Output of a DFT surrogate

crystal  space group  system  theory  energy of formation [eV]
Hf5Ga2Co3In3Pb2  Cm  neutral Co vacancy, Co-rich  ML-r2SCAN+rVV10  1.41